Rough figures, taken from calculations and perturbed at random.

According to approximate r²SCAN, the energy of segregation to the interface from within GaAs for C in place of As at the interface of AlAs on GaAs(001) (1.56×10¹⁴ per cm²) equals -0.5 eV.
Approximate r²SCAN puts the segregation energy at the most favourable site for Sc solute in Ni at 850 K at about -1.08 eV.
For the pairing energy (C_N (q = 0) + F_N (q = +2) ⇌ (C_N-F_N) (q = +2), energy cost of separating the pair) for C on N's site next to F on N's site in wurtzite GaN (P63mc), the approximate r²SCAN value is about 0.23 eV.
The entry for substitutional Sn on the Si site at the GaP/Si(001) interface (sheet concentration of 1.69×10¹⁴ atoms/cm²) records the approximate HSE06 E_seg (from bulk Si) as about -0.04 eV.
Modelling a pair made of a P dopant on a C site and a vanadium dopant on a Si site in 4H-SiC (remark: at or just beyond a band edge in HSE06) with approximate HSE06, one finds that the (0/-) charge transition level below the CBM is about 0.10 eV.
For O_i at the Ge/Si0.25Ge0.75(001) heterointerface (sheet concentration of 1.59×10¹⁴ atoms/cm²) (remark: the alloy is an ordered stand-in), we find the approximate r²SCAN partition energy ΔE (in Ge − in Si0.25Ge0.75) to be about 1.84 eV.
Approximate r²SCAN energy of segregation to the interface from within In0.5Al0.5As for Cu as an interstitial at the interface of In0.5Al0.5As on In0.5Ga0.5As(001) (1.44×10¹⁴ per cm²): 0.0 eV.
Turning to a-Al2O3 with a Rh3Cr metal gate (remark: a learned potential made the glass), the approximate r²SCAN unrelaxed interfacial separation energy per unit area amounts to about 1.57 J/m².
The entry for the cubic C(100)/AlGaN2(110) [wurtzite (10-10)] interface records the approximate r²SCAN+rVV10 with HSE06 band edges band offset CBM(C) − CBM(AlGaN2) as 2.0 eV.
Note on the C–N complex (C_Si–N_Si) in c-Si: pairing energy (neutral pair from neutral constituents, energy cost of separating the pair) with approximate HSE06 is 0.39 eV.
In approximate r²SCAN+rVV10, the work of separation (WoS) associated with Ca(111) on C(110) (diamond structure) (remark: this method failed its lab check) is 3.22 J/m².
The approximate r²SCAN+rVV10 with HSE06 band edges data give the n-type Schottky barrier for Fm-3m Ca(111) on P-3m1 CaCd2P2(0001) (remark: this method failed a lab check: a barrier's change between two metals on one substrate) as about 1.2 eV.
Approximate r²SCAN predicts the (3+/2+) charge transition level above the VBM for As on Si's site next to a vacancy of C in 4H-SiC (P63mc) to be 0.06 eV.
The value we adopt for the approximate r²SCAN+rVV10 work of interfacial separation of F-43m BeSe(110) on Pna21 BeSiN2(010) is about 1.10 J/m².
For migration of the Si interstitial in wurtzite BeO (neutral) (remark: The test that the top is a first-order saddle didn't settle), the approximate r²SCAN upper bound on the 3D migration barrier is 1.09 eV.
Next is Ta on Zr's site next to a vacancy of O in monoclinic ZrO2 (P21/c), where approximate r²SCAN puts the energy of the lowest-lying structure found with net charge +3 and pair distance 4.57 Å, referenced to the closest pair at 0.05 eV.
The entry for Mg migration by the vacancy mechanism in SnO2 (P42/mnm, rutile, on Sn's site, paired with a vacancy of Sn, charge -6) (remark: r2SCAN's barrier changed by -0.51 eV from the smaller supercell to the larger, so it may not be converged in the cell's size; The guest and the vacancy have formal charges of one sign, so they may repel, and be kept together only by the definition; In r2SCAN a form with the empty site further from the guest, or the host further rearranged, lies up to 1.0 eV below the lowest compact form; In r2SCAN, at the lowest form, a mostly filled level lies 0.35 eV above the host's conduction edge, so with that method's gap the defect may not hold this charge there) records the approximate r²SCAN ΔEm for 3D migration as about 1.7 eV.
